Estimates for ideal, clean interfaces

Compound	Theory	Remark	Result
ZnAl2Se4 (100) on top of ZnO (11-20)	surrogate r2SCAN+rVV10	-	work of interfacial separation 0.45 J m⁻²
ZrTe2 (0001) on top of TaAs2 (10-1)	surrogate r2SCAN+rVV10	-	work of interfacial separation 0.33 J m⁻²
TiGe2 (010) on top of CoSi2 (111)	surrogate r2SCAN+rVV10	-	work of interfacial separation 2.21 J m⁻²
NbAs (101) on top of FeAs2 (001)	surrogate r2SCAN+rVV10	this method failed a lab check: work of separation	work of interfacial separation 2.67 J m⁻²
ScAl3 (100) on top of ZnSnP2 (100)	surrogate r2SCAN+rVV10	this method failed a lab check: work of separation	work of interfacial separation 1.52 J m⁻²
YCuS2 (100) on top of Ge3N4 (10-10)	surrogate r2SCAN+rVV10	-	work of interfacial separation 1.6 J m⁻²
I4/mmm ZrH2(112) on Pnma TiSi(210)	surrogate r2SCAN+rVV10	-	work of interfacial separation 2.4 J m⁻²
PbBr2 (100) on top of Ge (110)	surrogate r2SCAN+rVV10	-	work of interfacial separation 0.52 J m⁻²
Sr(001) on Mo2B(101) (CuAl2 structure)	surrogate r2SCAN+rVV10	this method has passed no lab check, and failed one on pairs that react	work of separation (WoS) 2.05 J m⁻²
PtSi (011) on top of ZnWO4 (110)	surrogate r2SCAN+rVV10	this method failed a lab check: work of separation	work of interfacial separation 2.26 J m⁻²
P63/mmc C(0001) on P4/mmm K2PdCl4(111)	surrogate r2SCAN+rVV10	this method failed a lab check: work of separation	work of interfacial separation 0.18 J m⁻²
Ti3Al (10-10) on top of LaTe (100)	surrogate r2SCAN+rVV10	-	work of interfacial separation 2.15 J m⁻²
ThIr5 (10-10) on top of SrPd5 (10-10)	surrogate r2SCAN+rVV10	-	work of interfacial separation 4.54 J m⁻²
NdB6 (111) on top of SrGeTeO6 (0001)	surrogate r2SCAN+rVV10	this method failed a lab check: work of separation	work of interfacial separation 0.9 J m⁻²
CoGe (100) on top of Os (0001)	surrogate r2SCAN+rVV10	-	work of interfacial separation 4 J m⁻²
Al (111) on top of CaS (100)	surrogate r2SCAN+rVV10	this method failed a lab check: work of separation	work of interfacial separation 0.51 J m⁻²